Calculated results with some random noise added

hexagonal GaN, nearest-neighbor F_{i}–Zn_{Ga} pair; approximate HSE06 (remark: Zn_Ga–F_i can rearrange into a lower defect; F_i can rearrange into a lower defect); binding energy E_b for neutral pair from neutral constituents (> 0 is attractive) 1.51 eV
θ-Al2O3 (C2/m, No. 12), interstitial Pd diffusion, q=+2; approximate r²SCAN; migration barrier E_m in the [0 1 0] direction 1.29 eV
Si2N2O (Cmc21), Zr migration by the interstitial mechanism, orthorhombic, charge +2, unpaired electrons: 2; approximate HSE06; migration barrier E_m in the [0 0 1] direction 1.51 eV
ordered zinc-blende In0.5Ga0.5As (P-4m2, No. 115), interstitial Fe diffusion, q=+2, unpaired electrons: 4; approximate r²SCAN (remark: The search reached its limit of time before it had tried every likely hop, so a lower path is likelier than usual); migration barrier within the (0 0 1) plane 0.02 eV
2H-WSe2 (P63/mmc, No. 194), nearest-neighbor V_{Se}–N_{Se} pair; approximate HSE06; (-1/0) acceptor level above the valence band 1.06 eV
SiC (F-43m), P migration by the interstitial mechanism, 3C, charge +1, unpaired electrons: 2; approximate r²SCAN (remark: If the spin changes on the way, to 0 unpaired electrons, the barrier in HSE06 could be as low as 2.20 eV); 3D migration energy barrier E_m 2.39 eV
β-Ga2O3, nearest-neighbor N_{O}–Fe_{Ga} pair; approximate HSE06 (remark: Fe_Ga–N_O(+2) has rearranged away from the named sites; the host may rearrange around Fe_Ga–N_O(+2)); binding energy E_b for (Fe_{Ga}–N_{O}) (q = +2) formed from Fe_{Ga} (q = 0) + N_{O} (q = +2) (> 0 is attractive) 0.52 eV
rock-salt MgO (Fm-3m, No. 225), interstitial Br diffusion, q=-1; approximate r²SCAN; 3D migration energy barrier E_m 1.42 eV
Sc2O3 (Ia-3), Au migration by the interstitial mechanism, bixbyite, charge -1; approximate r²SCAN (remark: In r2SCAN a form with the displaced host atom further from the guest, or the host further rearranged, lies up to 0.8 eV below the lowest compact form); 3D migration energy barrier E_m 1.15 eV
zinc-blende GaAs (F-43m), Ga on As's site next to Si on As's site; approximate HSE06; (0/+1) donor level above the valence band 0.24 eV
wurtzite AlN (P63mc, No. 186), diffusion of N-site O via N vacancies, q=+2; approximate r²SCAN (remark: The guest and the vacancy have formal charges of one sign, so they may repel, and be kept together only by the definition); migration barrier within the (0 0 1) plane 4.27 eV
hexagonal BN, nearest-neighbor Si_{B}–Mg_{B} pair; approximate HSE06; binding energy E_b for (Mg_{B}–Si_{B}) (q = +2) formed from Mg_{B} (q = +1) + Si_{B} (q = +1) (> 0 is attractive) 0 eV
monoclinic HfO2 (P21/c, No. 14), nearest-neighbor Y_{Hf}–Mg_{Hf} pair; approximate HSE06; (-1/0) acceptor level below the conduction band 4.23 eV
rutile TiO2, nearest-neighbor Mg_{Ti}–Ga_{Ti} pair; approximate HSE06 (remark: sensitive to the host's soft mode; the host may rearrange around Ga_Ti–Mg_Ti(+2); Ga_Ti–Mg_Ti(0) may not be converged); (0/+2) transition level above the valence band 0.34 eV
monoclinic ordered Hf0.5Zr0.5O2 (Pc, No. 7), nearest-neighbor Ta_{Hf}–F_{O} pair, ordered alloy structure; approximate HSE06; binding energy E_b for (F_{O}–Ta_{Hf}) (q = +1) formed from F_{O} (q = +1) + Ta_{Hf} (q = 0) (> 0 is attractive) -0.13 eV
diamond-cubic C (Fd-3m, No. 227), interstitial Cu diffusion, q=+1; approximate HSE06 (remark: The lowest form's or the saddle's largest moves, in the smaller cell and then in HSE06, add up to over 0.8 Å, so HSE06's value is less sure); 3D migration energy barrier E_m 0.19 eV
zinc-blende Si0.5Ge0.5, nearest-neighbor V_{Si}–Sb_{Si} pair, ordered alloy structure; approximate HSE06 (remark: Sb_Si–v_Si(+1) can rearrange into a lower defect; Sb_Si–v_Si can rearrange into a lower defect); binding energy E_b for p-type limit, E_F = E_v (> 0 is attractive) 0.43 eV
sphalerite-type CdTe, nearest-neighbor Na_{Cd}–Na_{Cd} pair; approximate HSE06; binding energy E_b for n-type limit, E_F = E_c (> 0 is attractive) 0.07 eV
C-type Y2O3, nearest-neighbor N_{O}–Al_{Y} pair; approximate HSE06; (+2/+3) triple donor level above the valence band 1.66 eV
wurtzite BeO (P63mc, No. 186), diffusion of Be-site Ca via Be vacancies, q=-2; approximate r²SCAN; migration barrier within the (0 0 1) plane 1.74 eV
c-In2O3, nearest-neighbor F_{O}–F_{O} pair; approximate HSE06; binding energy E_b for neutral pair from neutral constituents (> 0 is attractive) -0.03 eV
HfSiO4 (I41/amd), Al on Si's site next to P on Si's site; approximate HSE06 (remark: Al_Si–P_Si(-4) has rearranged away from the named sites; some electrons of Al_Si–P_Si(-4) may be the host's own; some electrons of P_Si(-3) may be the host's own); binding energy E_b for (Al_{Si}–P_{Si}) (q = -4) formed from Al_{Si} (q = -1) + P_{Si} (q = -3) (> 0 is attractive) -0.95 eV
diamond cubic Si, nearest-neighbor Fe_{i}–Ga_{Si} pair; approximate HSE06; binding energy E_b for (Ga_{Si}–Fe_{i}) (q = 0) formed from Ga_{Si} (q = -1) + Fe_{i} (q = +1) (> 0 is attractive) 0.3 eV
beta-Si3N4 (P63/m), B on Si's site next to O on N's site; approximate HSE06; (-2/0) transition level above the valence band 5.21 eV